- amorphous Ba53La24Ta23 oxide: ML-r2SCAN+rVV10 (remark: a learned potential made the glass) formation energy relative to the pure elements -3.3 eV per atom
- amorphous Si93Ta7 oxynitride with 65% N: ML-r2SCAN+rVV10 (remark: a learned potential made the glass) formation energy relative to the pure elements -1.6 eV per atom
- glassy niobium (1.851 g/cm3): ML-r2SCAN+rVV10 (remark: a learned potential made the glass) formation energy relative to the pure elements 0.2 eV per atom
- HfZnSiAlOx glass (Hf:Zn:Si:Al = 81:9:8:2): ML-r2SCAN+rVV10 (remark: a learned potential made the glass) formation energy relative to the pure elements -3.5 eV per atom